| compound | space group | case | method | remark | ε(1+/0) − Ev [eV] |
|---|---|---|---|---|---|
| LaGa3SnS7 | P21/c | N substituting for S | ML-HSE | further charges may be stable | 0.40 |
| Cu3NbTe4 | P-43m | F on Te's site | ML-r2SCAN+rVV10 with HSE06 band edges | further charges may be stable | 1.04 |
| PdSeO3 | C2/m | H at an interstitial site | ML-HSE | further charges may be stable | 1.46 |
| CN | P63mc | C self-interstitial | ML-DD-RSH-CAM | further charges may be stable | 2.60 |
| Na2PdH4 | I4/mmm | Na vacancy | ML-DD-RSH-CAM | further charges may be stable | 1.55 |
| FeAsS | P21/c | Cl on S's site | ML-r2SCAN with HSE06 band edges | further charges may be stable | 0.63 |
| Sc3FeO6 | R-3 | O vacancy | ML-HSE | further charges may be stable | 3.06 |
| Cu2GaBS4 | I-4 | vanadium substituting for Cu | ML-DD-RSH-CAM | further charges may be stable | 2.61 |
| YSc3O6 | P21/m | Zr on Sc's site | ML-DD-RSH-CAM | further charges may be stable | 5.26 |
| Cd3(AsO4)2 | P21/c | Mo on As's site | ML-r2SCAN with HSE06 band edges | further charges may be stable | 3.45 |
| Ca2MgAs2 | Cmc21 | Sc substituting for Mg | ML-HSE | further charges may be stable | 1.75 |
| GaAl3O6 | R-3 | Cl substituting for O | ML-r2SCAN with HSE06 band edges | further charges may be stable | 6.14 |
| antiferroelectric orthorhombic PbHfO3 | - | Nb substituting for Hf | ML-HSE | further charges may be stable | 3.01 |
| RbCdBr3 | Pnma | Br self-interstitial | ML-HSE | further charges may be stable | 1.66 |
| Mg2ZrO4 | Pbam | Cl on O's site | ML-r2SCAN with HSE06 band edges | further charges may be stable | 4.87 |
| Sr2Ta2O7 | Imma | Ta self-interstitial | ML-DD-RSH-CAM | further charges may be stable | 5.29 |
| Cu2CdGeSe4 | Pc | La substituting for Ge | ML-r2SCAN+rVV10 with HSE06 band edges | further charges may be stable | 0.14 |
| Ra6Hf2TiS12 | P-1 | F substituting for S | ML-r2SCAN+rVV10 with HSE06 band edges | further charges may be stable | 1.57 |
| Ba3SrZn2W2O12 | R3m | La substituting for Ba | ML-r2SCAN with HSE06 band edges | further charges may be stable | 3.90 |
| BeGeP2 | I-42d | P on Be's site | ML-DD-RSH-CAM | further charges may be stable | 1.51 |
| C | Fd-3m | H at an interstitial site | ML-HSE | further charges may be stable | 1.41 |
| Ba2TiOF6 | Cc | H at an interstitial site | ML-HSE | further charges may be stable | 4.31 |
| ZnRh2Se4 | Fd-3m | vanadium substituting for Rh | ML-r2SCAN with HSE06 band edges | further charges may be stable | 0.37 |
| CdV2O6 | C2/m | F substituting for O | ML-r2SCAN with HSE06 band edges | further charges may be stable | 2.24 |
| HgCd2S3 | Cc | Co substituting for Cd | ML-r2SCAN+rVV10 with HSE06 band edges | further charges may be stable | 0.27 |
| InP | F-43m | P vacancy | ML-DD-RSH-CAM | further charges may be stable | 1.14 |
| NaPbB5O9 | P21/c | In substituting for Pb | ML-HSE | further charges may be stable | 2.64 |
| Li14Mg7Zn2Pd3O36 | P21 | O vacancy | ML-HSE | further charges may be stable | 0.76 |
| Tm2MoO4(TeO3)2 | P21/c | Mo-on-Te antisite | ML-HSE | further charges may be stable; 4f levels left out | 2.84 |
| HgZnSe2 | Pmc21 | Se self-interstitial | ML-r2SCAN with HSE06 band edges | further charges may be stable | 0.33 |
| SrCl2O4 | I41/a | interstitial Cl | ML-HSE | further charges may be stable | 2.16 |
| Pr3AlO6 | Cmc21 | Pr self-interstitial | ML-r2SCAN with HSE06 band edges | further charges may be stable; 4f levels left out | 4.83 |